Surrogate-model predictions (not simulated directly):

ML-GGA-PBEsol gives the strontium protactinium phosphide SrPa2P4 (space group I-42d) a shear modulus G of 55 GPa.
an ML model of the study of a defect (r2SCAN+rVV10, against HSE06's band edges, with one trapped carrier's self-interaction removed) gives Sr on Ba's site in Ba3Te2Br2 (space group R-3m) (remark: further charges may be stable) a ΔHf of the defect at EF = E_VBM + Eg/2 in its most favorable growth limit of 0.12 eV.
an ML model of a dielectric-dependent hybrid + SOC gives CaTiO3/BiScO3 on SrTiO3(001) (remark: this method failed a lab check) a band offset CBM(BiScO3) − CBM(CaTiO3) of 0.62 eV.
ML-r²SCAN gives Sr–Si–Y–O glass (18.1 at.% Sr, 16.9 at.% Si, 5.2 at.% Y and 59.8 at.% O) (remark: a learned potential made the glass) an E_form of -3.25 eV per atom.
ML-r2SCAN+U+rVV10 gives the (100) face of chromium zirconium oxide Cr2Zr5O11 (space group P-1) an IP of 3.84 eV.
ML-r²SCAN predicts that Ga6Cu4Bi2B4O21 (space group Cm) (at 300 K) has an isotopically pure lattice thermal conductivity of 1.79 W/m-K.
ML-r²SCAN predicts that the (201) face of scandium nickel silicide Sc2NiSi2 (space group P4/mbm) has a surface energy γ of 1.60 J/m².
ML-r²SCAN gives Ca3SnSe3S2O12 (space group Cm) a direction-averaged coefficient of linear thermal expansion (CLTE) at 300 K of 12.4 ×10⁻⁶ K⁻¹.
ML-r²SCAN predicts that the Ni(C) alloy at 900 K has a free energy of grain boundary segregation of -0.79 eV.
ML-r²SCAN gives the (310) face of cobalt boride Co3B (space group I-4) a surface energy γ of 2.63 J/m².
ML-HSE gives Sr4Ho2SbRuO12 (space group Pm) (remark: 4f levels left out) an estimated energy band gap of 2.73 eV.
ML-HSE predicts that K2NaZrSeBrF4 (space group I4mm) has an ε∞ of 2.59.
ML-r²SCAN gives KYb(SO4)2 (space group P2/c) a mh* of 14.1 m0.
ML-r2SCAN+rVV10 predicts that amorphous Al61Ba28B11 oxynitride with 49% N (remark: a learned potential made the glass) has an E_form of -2.18 eV per atom.
ML-r2SCAN+rVV10 with HSE06 band edges gives Nb3Sn(110) [Pm-3n] on top of SrTe(100) [Fm-3m] (remark: this method failed a lab check) a ΦBn of 0.32 eV.
ML-HSE gives a vacancy on the Te sublattice (V(Te)) in YScO2Te (space group P2_1/m) (remark: further charges may be stable) an ε(+/0) − Ev of 1.75 eV.
ML-r2SCAN+rVV10 gives the (11-21) surface of Ag2Se (space group P63/mmc) a surface energy γ of 0.45 J/m².
ML-r²SCAN gives the (10-12) face of strontium manganese tungsten oxide Sr3Mn2WO9 (space group P-3m1) a surface energy γ of 1.06 J/m².
ML-HSE gives ZnCdGe2Sb4 (space group P222_1) an E_form of -0.02 eV per atom.
ML-r²SCAN predicts that In on an O-terminated diamond(111) substrate has an interface energy per unit area of -2.39 J/m².
ML-r2SCAN+rVV10 gives Sr2ZnTiO5 (space group Pnma) a shear modulus G of 60 GPa.
ML-HSE06+D3 gives Hf7ZrSe2S14 (space group Cmcm) an ε∞ of 7.18.
ML-r2SCAN+rVV10 with HSE06 band edges predicts that WB2(0001) [P6_3/mmc] on top of Te2O5(001) [P2_1] (remark: this method failed a lab check) has a ΦBn of 0.84 eV.
ML-r2SCAN+rVV10 gives the (111) face of Na3HTe (space group Pm-3m) an IP of 4.19 eV.
ML-r²SCAN gives PdSi on a N-terminated diamond(111) substrate an interface energy per unit area of 4.54 J/m².
ML-r²SCAN predicts that the Co-Pt-Cu compound Co3Pt4Cu (space group P4/mmm) has a Drude plasma frequency of 6.29 eV.
ML-r2SCAN with hybrid band edges gives 4H-SiC with an a-P0.8Mg0.2O2.2 overlayer (remark: a learned potential made the glass; this method failed a lab check) a conduction-band offset ΔEc (P0.8Mg0.2O2.2 relative to 4H-SiC) of 4.42 eV.
ML-r2SCAN+rVV10 gives Hf5Si3(0001) [P6_3/mcm] grown on TaIr3(111) [Pm-3m] (remark: this method failed a lab check) an interfacial work of separation of 4.78 J/m².
ML-r2SCAN+rVV10 gives Al–Si–Hf–O glass (20.2 at.% Al, 12.1 at.% Si, 4.4 at.% Hf and 63.3 at.% O) (remark: a learned potential made the glass) a tensile modulus of 115 GPa.
ML-r2SCAN with HSE06 band edges gives a Pd-on-Na antisite (Pd(Na)) in rubidium sodium palladium fluoride Rb2NaPdF6 (space group I4/mmm) (in the growth that favours it most) (remark: further charges may be stable) an E_form (EF at midgap) of 0.44 eV.
ML-r²SCAN gives GdPaO4 (space group I41/amd) an average electron effective mass of 3.7 m0.
ML-r2SCAN+rVV10 gives the cesium tantalum selenide Cs3TaSe4 (space group P2_1) (remark: without LO-TO splitting) a top zone-centre optical mode of 291 cm⁻¹.